These calculated values have been blurred a little, so none is exact

{"formula": "HfZrO4", "sg": "Pc", "case": "vacant O site directly beside one W atom in place of a host Hf atom, an ordered alloy", "xc": "approximate HSE06", "remark": "some electrons of W_Hf–v_O(-3) may be the host's own; some electrons of W_Hf–v_O(-4) may be the host's own", "thermodynamic -3/-4 level above the valence band [eV]": 4.59}
{"formula": "rutile GeO2", "case": "substitutional N on the O sublattice next to a vacancy on the O site", "xc": "approximate HSE06", "fixed-charge binding energy for N_O(-1) + v_O(0) → N_O–v_O(-1) [eV]": 0.42}
{"formula": "β-Ga2O3", "case": "Fe at a Ga site paired with Zn in place of one Ga atom", "xc": "approximate HSE06", "energy released by the reaction Fe_Ga(0) + Zn_Ga(0) → Fe_Ga–Zn_Ga(0) [eV]": 0.68}
{"formula": "zinc-blende GaAs", "sg": "F-43m", "case": "1NN complex of the Si-on-As substitution with a vacancy on the Ga sublattice", "xc": "approximate HSE06", "remark": "Si_As–v_Ga can rearrange into a lower defect; v_Ga can rearrange into a lower defect", "complex binding energy with E_F at the conduction band's bottom [eV]": -1.11}
{"formula": "2H-AlN", "case": "O_N-Si_Al complex", "xc": "approximate HSE06", "binding energy of the complex formed via O_N(+1) + Si_Al(+1) → O_N–Si_Al(+2) [eV]": -1.19}
{"formula": "monoclinic HfO2", "sg": "P21/c", "case": "Y_Hf-H_i complex", "xc": "approximate HSE06", "thermodynamic +1/0 level above the valence band [eV]": 0.58}
{"formula": "cubic CaF2", "case": "Y_Ca-F_i pair", "xc": "approximate HSE06", "neutral binding energy [eV]": 7.36}
{"formula": "bixbyite In2O3", "case": "one Hf atom in place of a host In atom adjacent to the N-on-O substitution", "xc": "approximate HSE06", "binding energy of the complex formed via Hf_In(+1) + N_O(0) → Hf_In–N_O(+1) [eV]": 0.23}